Estimates, from a fitted model

Each compound, then its ML-estimated melting point T_m [kelvin]
Ru11Y9: 1700
Mg4Bi6S14Pt: 1200
AgTeH: 610
Fe2Sr: 1200
Au3Rb2Se2: 880
Mn2La [Fd-3m, #227]: 1200
SnZnGdP3: 1300
Bi2AgNbO6: 1300
Li5Si4: 980
HoPrTeO5: 1800
InV2Gd6: 1300
GdCs3I2Cl8: 760
AgCo: 1300
Sr6Ge3SeO14: 1700
AuPb6V6: 1200
Rh6S17TcBi3: 1300